Within ML-r²SCAN+rVV10, amorphous C50Si36H14 at 2.139 g/cm³ (remark: a learned potential made the glass) is found to have a ΔE_f of 0.28 eV/atom. amorphous Si68C27O5 at 2.517 g/cm³ was studied in ML-r²SCAN+rVV10 (remark: a learned potential made the glass), where its ΔE_f equals 0.02 eV/atom. Within ML-r²SCAN+rVV10, glassy Nb71Ti19Mo10 (2.582 g/cm3) (remark: a learned potential made the glass) is found to have a ΔE_f of 0.29 eV/atom. Within ML-r²SCAN+rVV10, B2O3/Y2O3/ZrO2-doped SiO2 glass (8.7 mol% B2O3, 7.6 mol% Y2O3 and 7 mol% ZrO2) (remark: a learned potential made the glass) is found to have a ΔE_f of -3.04 eV/atom. Within ML-r²SCAN+rVV10, amorphous Hf54B25P21 oxide (remark: a learned potential made the glass) is found to have a ΔE_f of -3.17 eV/atom. Within ML-r2SCAN, amorphous Zr82W18 (remark: a learned potential made the glass) is found to have a ΔE_f of 0.19 eV/atom. amorphous Fe62Ta19Co11Ti8 was studied in ML-r2SCAN (remark: a learned potential made the glass), where its ΔE_f equals 0.08 eV/atom. Within ML-r²SCAN+rVV10, Al2O3-PbO-CaO glass (20.9 mol% PbO and 5.2 mol% CaO, balance Al2O3) (remark: a learned potential made the glass) is found to have a ΔE_f of -3.05 eV/atom. amorphous P68Si32 oxide was studied in ML-r²SCAN+rVV10 (remark: a learned potential made the glass), where its ΔE_f equals -2.44 eV/atom. Within ML-r²SCAN+rVV10, amorphous Sb32Ge10Te58 (remark: a learned potential made the glass) is found to have a ΔE_f of 0.02 eV/atom. Within ML-r²SCAN+rVV10, Sb42Se39Si19 glass (remark: a learned potential made the glass) is found to have a ΔE_f of -0.12 eV/atom. Ta2O5-La2O3-Al2O3 glass (18 mol% La2O3 and 12 mol% Al2O3, balance Ta2O5) was studied in ML-r²SCAN+rVV10 (remark: a learned potential made the glass), where its ΔE_f equals -3.20 eV/atom.